Surrogate-model predictions

ferroelectric orthorhombic HfO2, Sn on Hf's site next to interstitial H by estimated HSE06 (remark: shallow levels aren't counted) => transition level above valence band (-1/-3) 4.73 eV